Machine-learning estimates, not calculations

Within ML-predicted r2SCAN, Br_O + V_O complex in charge state +3 in Al2O3 (corundum) is found to have a migration barrier of 2.52 eV.
Diffusing F interstitials, q = -1 in GaSb in F-43m (zinc-blende) was studied in ML-HSE06, where its migration barrier equals 0.89 eV.
Vacancy-mediated rhenium diffusion in TiSi2 in Fddd (C54, on Ti's site, paired with a vacancy of Ti) was studied in surrogate r2SCAN, where its migration barrier equals 4.71 eV.
The -2 state of Te_O–V_O pair in α-quartz SiO2 was studied in ML-estimated r2SCAN, where its migration enthalpy equals 4.91 eV.